{"formula": "NaGeSbO5", "sg": "C2/c", "xc": "ML-DFT-r2SCAN", "hole Frohlich coupling": 6.0}